Properties predicted by machine learning for possibly hypothetical materials:

Q: What does ML-DFT (r2SCAN) give for CuCo5Ga4NbTi (space group P4/mmm, #123)?
A: The plasma energy ħω_p is 3.1 eV.

Q: What does ML-r2SCAN+rVV10 give for In3La2Ca (space group P-3m1, #164)?
A: The plasma energy ħω_p is 3.1 eV.

Task: estimate the ML-r2SCAN+rVV10 result for Al9In5Se3S18 (space group Pc).
Answer: shear modulus 22 GPa

Q: What does an ML model of the study of adsorption in HSE06+D4 (starting from r2SCAN's structures) give for the (001) surface of CaMoHf (space group P4/nmm, #129)?
A: The E_ads(O) from HSE06+D4 is -2.5 eV.

Q: What does ML-r2SCAN+rVV10 with HSE06 band edges give for the trigonal NiTe2(0001)/cubic AlP(110) interface (remark: this method failed a lab check)?
A: The n-SBH is 0.9 eV.

Task: estimate the ML-r2SCAN+rVV10 with HSE06 band edges result for the CoSi2(110)/monolayer GaS junction (remark: this method failed a lab check).
Answer: n-SBH 0.8 eV

Q: What does ML-r2SCAN+rVV10 give for Tl3CdAsSe4 (space group P1, #1)?
A: The εs is 21.

Q: What does ML-hybrid DFT (HSE06) give for N incorporated on the O sublattice (N_O) in CeO2 (space group Fm-3m, #225) (remark: further charges may be stable)?
A: The ε(0/−) − Ev is 1.8 eV.

Task: estimate the ML-DFT (r2SCAN) result for melt-quenched amorphous Ca–Al–Zr–O (19 at.% Ca, 15.2 at.% Al, 8 at.% Zr and 57.8 at.% O) (remark: a learned potential made the glass).
Answer: static dielectric constant 13

Q: What does ML-r2SCAN and r2SCAN+rVV10 give for Li2GeTeSe4 (space group Pc, #7)?
A: The εs is 12.

Q: What does ML-DFT (r2SCAN) give for BaCrCuS3 (space group R-3, #148)?
A: The shear modulus is 37 GPa.

Task: estimate the ML-DFT (r2SCAN) result for Fe8SbAs7Se8 (space group Cmcm, #63).
Answer: formation energy from the elements -0.2 eV atom⁻¹